| compound | space group | system | functional | remark | result |
|---|---|---|---|---|---|
| orthorhombic PdAu$_{6}$In | Amm2 | - | ML-r²SCAN | - | enthalpy of formation -0.1 eV/atom |
| triclinic C$_{28}$H$_{22}$Cl$_{4}$O$_{4}$ | P$\bar{1}$ | - | ML-r²SCAN+rVV10 | - | estimated band gap 2.4 eV |
| orthorhombic Bi$_{2}$Te$_{3}$ | Pbcn | - | ML-r²SCAN+rVV10 | - | electron band mass 0.24 m_0 |
| tetragonal YNiAuSi$_{2}$ (0 0 1) surface | I$\bar{4}$m2 | - | ML-r²SCAN | - | work function 3.9 eV |
| monoclinic Ga$_{36}$AsN$_{35}$ | Pm | neutral N vacancy ($\mathrm{V_{N}}$), μ_N at the N-rich limit | ML-r²SCAN | - | E$_{f}$ 2.9 eV |
| monoclinic Li$_{12}$U$_{3}$S$_{4}$O$_{8}$ | C2/m | - | ML-r²SCAN | - | B$_{0}$ 70 GPa |
| C6H20N2S6 | P2/c | C vacancy | ML-r²SCAN with HSE06 band edges | further charges may be stable | donor level (+1/0) above E$_{v}$ 0.4 eV |
| Pbam PbZrO$_{3}$(001) with a Fdd2 Sr$_{3}$As$_{4}$(110) overlayer | - | - | ML-r²SCAN+rVV10 | this method failed a lab check | work of separation W$_{sep}$ 1.0 J/m^2 |
| monoclinic Sn$_{3}$YS$_{4}$ | C2/m | - | ML-r²SCAN | - | B$_{0}$ 48 GPa |
| orthorhombic YF$_{3}$ | Pnma | Mg atom occupying an Y lattice site ($\mathrm{Mg_{Y}}$) | ML-r²SCAN with HSE06 band edges | further charges may be stable | acceptor ionization energy (0/-1) 2.6 eV |
| SbSeI | Cm | - | ML-r²SCAN+rVV10 | - | m$_{h}$* 0.7 m_0 |
| tetragonal Sr$_{2}$Ir$_{3}$ZnGa$_{4}$ | P$\bar{4}$m2 | - | ML-r²SCAN | - | free-carrier plasma frequency 4.1 eV |
| a-SiBO$_{x}$N$_{y}$ (Si:B = 83:17, O:N = 69:31) | - | - | ML-r²SCAN+rVV10 | a learned potential made the glass | energy of formation ΔE$_{f}$ -2.2 eV/atom |
| triclinic AlIn$_{3}$As$_{4}$S$_{16}$ | P1 | - | ML-r²SCAN | - | m$_{h}$* 2.4 m_0 |
| AgGaSn2Br6 | R3 | - | ML-r²SCAN+rVV10 | - | electron band mass 1.0 m_0 |
| cubic BaCa$_{3}$Te$_{4}$ | Pm$\bar{3}$m | - | ML-HSE06 | - | high-frequency relative permittivity 5.8 |
| GaAl3B4 | R-3m | (01-18) surface | ML-r²SCAN | - | γ$_{surf}$ 1.2 J/m^2 |
| I4/mcm Mo$_{5}$Si$_{3}$(110) contact on P$\bar{1}$ HfZrO$_{4}$(001) [baddeleyite (001)], coincidence cell 2 | - | - | ML-r²SCAN+rVV10 with HSE06 band edges | this method failed a lab check | n-type SBH 1.4 eV |
| amorphous Zn74Ta16Sn10 oxide | - | - | ML-r²SCAN+rVV10 | a learned potential made the glass | E 100 GPa |
| a-Al$_{0.56}$C$_{0.34}$H$_{0.1}$ (mass density 1.916 g cm⁻³) | - | - | ML-r²SCAN | a learned potential made the glass | zero-frequency dielectric constant 11 |
| Y4ScS5 | I4/mmm | - | ML-r²SCAN | - | estimated band gap 0.0 eV |
| monolayer Bi2Te3 on Sb(0001) | - | - | ML-r²SCAN+rVV10 with HSE06 band edges | this method failed a lab check | n-type SBH -0.7 eV |
| interface between Rh(001) and B-terminated HfB$_{2}$(0001) | - | - | ML-r²SCAN+rVV10 | this method failed a lab check | work of separation W$_{sep}$ 5.7 J/m^2 |
| hexagonal LiMg$_{4}$Ru$_{2}$H$_{13}$ (10$\bar{1}$1) surface | P6$_{3}$/mmc | - | ML-r²SCAN | - | γ$_{surf}$ 0.7 J/m^2 |